{"compound": "interface between Au3Ca and a-ZrO2", "method": "ML-DFT-r2SCAN", "remark": "a learned potential made the glass; this method failed a lab check", "effective work function [eV]": 3.8}
{"compound": "bcc columbium", "system": "dilute-limit Ge incorporation", "method": "ML-DFT-r2SCAN", "heat of solution ΔH_sol from the pure element [eV]": -1.0}
{"compound": "Co2MnV3(PO4)6", "space_group": "P1, triclinic", "method": "ML-r2SCAN+U", "hole effective mass [mₑ]": 15}
{"compound": "In", "space_group": "I4/mmm", "system": "dilute Pt solute", "method": "ML-DFT-r2SCAN", "heat of solution ΔH_sol from the pure element [eV]": -0.4}
{"compound": "Sr6Ca3La4Pd3Au2", "space_group": "P-3m1, trigonal", "method": "ML-DFT-r2SCAN", "K_0 [GPa]": 24}
{"compound": "SrCaCdAsP", "space_group": "Cmc21", "method": "ML-r2SCAN+rVV10", "hole effective mass [mₑ]": 0.5}
{"compound": "LiCaBr3Cl2", "space_group": "Ima2, orthorhombic", "method": "ML-HSEsol", "electronic dielectric constant": 3.7}
{"compound": "dicalcium nitride/1L WSSe (S side down)", "method": "ML-r2SCAN+rVV10", "unrelaxed work of separation W_sep [J/m²]": 1.7}
{"compound": "C10H4AgN2S8", "space_group": "R3m", "method": "ML-DFT-r2SCAN", "electron-phonon resistivity at 300 K [micro-ohm cm]": 120}
{"compound": "amorphous SiO2/HfO2 stack with an oxide layer whose cations are 75% silver and 25% lutetium", "method": "ML-DFT-r2SCAN", "remark": "a learned potential made the glass; this method failed a lab check; the HfO2 is largely crystalline", "V_th shift [V]": -0.87}
{"compound": "interface between crystalline NiZr and a-Al2O3, interfacial oxygen 7 nm⁻²", "method": "ML-DFT-r2SCAN", "remark": "a learned potential made the glass", "unrelaxed work of separation [J/m²]": 3.0}
{"compound": "Pb15CoTe24", "space_group": "P1, triclinic", "method": "ML-DD-r2SCANH with spin-orbit coupling", "estimated bandgap [eV]": 0.5}
{"compound": "K2Sc2HfSe6", "space_group": "C2/m", "method": "ML-r2SCAN+rVV10", "K_0 [GPa]": 38}
{"compound": "ordered Mg0.5Zn0.5Cu", "space_group": "Fm-3m, cubic", "method": "ML-DFT-r2SCAN", "remark": "without LO-TO splitting", "highest Γ-point phonon frequency [1/cm]": 276}
{"compound": "InGaP (50% In)/Al0.25Ga0.75As0.25P0.75 heterojunction, pseudomorphic on Si(001)", "method": "ML-HSE06 with spin–orbit coupling", "remark": "this method failed a lab check", "conduction band offset ΔE_c (positive if lower in In0.5Ga0.5P) [eV]": 0.0}
{"compound": "BaV2N4", "space_group": "Cc, monoclinic", "method": "ML-DFT-r2SCAN", "hole effective mass [mₑ]": 2.4}
{"compound": "CuTh2O5", "space_group": "P-4m2, tetragonal", "method": "ML-DFT-r2SCAN", "estimated bandgap [eV]": 0.8}
{"compound": "CdGaFeO4", "space_group": "Imma, orthorhombic", "method": "ML-DFT-HSE06", "estimated bandgap [eV]": 3.1}
{"compound": "Y7InAg9Pd", "space_group": "Pmmn, orthorhombic", "method": "ML-DFT-r2SCAN", "electron-phonon resistivity at 300 K [micro-ohm cm]": 47}
{"compound": "(1 0 1) CuAlSi2As4 surface", "space_group": "P21, monoclinic", "method": "ML-DFT-r2SCAN", "surface energy per unit area [J/m²]": 0.8}
{"compound": "MgIn8Ga4Ag3", "space_group": "Cmmm, orthorhombic", "method": "ML-DFT-r2SCAN", "Drude plasma frequency [eV]": 6.7}
{"compound": "(-2 1 2) Sc6Mg3O2N2Se6F2 surface", "space_group": "P-1, triclinic", "method": "ML-r2SCAN+rVV10", "surface energy per unit area [J/m²]": 0.8}
{"compound": "ordered Mg0.25Hg0.75Te", "space_group": "P312, trigonal", "system": "T = 300 K", "method": "ML-r2SCAN+rVV10", "κ_L (isotopically pure) [W/(m K)]": 0.4}
{"compound": "CsRhO2", "space_group": "R-3m", "system": "interstitial Rh", "method": "ML-r2SCAN with HSE06 band edges", "remark": "further charges may be stable", "E(+/0) - E_VBM [eV]": 1.2}